According to ML-r²SCAN+U, SrMnF6 [R-3] (remark: without LO-TO splitting) has a top zone-centre optical mode of 641 cm^-1.

According to ML-r2SCAN meta-GGA, CaCe2PN5 [I4/mcm] (remark: without LO-TO splitting) has a top zone-centre optical mode of 958 cm^-1.

According to ML-r2SCAN meta-GGA, GdV [P-1] (remark: without LO-TO splitting) has a top zone-centre optical mode of 226 cm^-1.

At the ML-r²SCAN+rVV10 level, In3Te4Br [C2] (remark: without LO-TO splitting) shows a top zone-centre optical mode of 195 cm^-1.

At the ML-r2SCAN meta-GGA level, Na3GdF6 [P-31c] (remark: without LO-TO splitting) shows a top zone-centre optical mode of 464 cm^-1.

According to ML-r2SCAN meta-GGA, ScO [P2_1/c] (remark: without LO-TO splitting) has a top zone-centre optical mode of 542 cm^-1.

According to ML-r²SCANh, KNbO3 [R-3c] (remark: without LO-TO splitting) has a top zone-centre optical mode of 847 cm^-1.

At the ML-r²SCAN+U level, ErVMo4 [I4_122] (remark: without LO-TO splitting) shows a top zone-centre optical mode of 319 cm^-1.

According to ML-r²SCAN+rVV10, Nd3AlSe6 [Cmc2_1] (remark: without LO-TO splitting) has a top zone-centre optical mode of 365 cm^-1.

At the ML-r2SCAN meta-GGA level, Zn(NO3)2 [Pa-3] (remark: without LO-TO splitting) shows a top zone-centre optical mode of 1481 cm^-1.

At the ML-r²SCAN+U level, RbSrBiF6 [Cm] (remark: without LO-TO splitting) shows a top zone-centre optical mode of 407 cm^-1.

According to ML-r²SCAN+U, Cs2CoSiO4 [Cmc2_1] (remark: without LO-TO splitting) has a top zone-centre optical mode of 973 cm^-1.